Estimated by a model fitted to DFT

[estimated r2SCAN+rVV10] Mo(100)/Ti2GaC(0001) interface: W_sep = 4.4 J/m^2
[estimated r2SCAN+rVV10] Ru(10-10)/Rh2P(111) interface: W_sep = 3.7 J/m^2
[estimated r2SCAN+rVV10] Ia-3 Lu2O3(110) on F-43m BeSe(110): W_sep = 1.9 J/m^2
[estimated r2SCAN+rVV10] MnGa(001)/GaAs(100) interface (remark: this method failed a lab check: work of separation): W_sep = 2.6 J/m^2
[estimated r2SCAN+rVV10] Pm-3m LaPb3(111) on P-3m1 NiTe2(0001): W_sep = 0.9 J/m^2
[estimated r2SCAN+rVV10] Nb(100)/Au(110) interface: W_sep = 4.2 J/m^2
[estimated r2SCAN+rVV10] Nb2GaC(0001)/MoP(10-10) interface: W_sep = 4.6 J/m^2
[estimated r2SCAN+rVV10] PrSF(001)/WSe2(0001) interface: W_sep = 0.3 J/m^2
[estimated r2SCAN+rVV10] Y3Ge5(011)/Ga(111) interface: W_sep = 1.5 J/m^2
[estimated r2SCAN+rVV10] YCo5(0001)/Ba3SnO(111) interface: W_sep = 2.4 J/m^2
[estimated r2SCAN+rVV10] WB2(0001)/TiGe2(010) interface: W_sep = 4.2 J/m^2
[estimated r2SCAN+rVV10] Au(111)/Cs2GeF6(111) interface (remark: this method failed a lab check: work of separation): W_sep = 0.3 J/m^2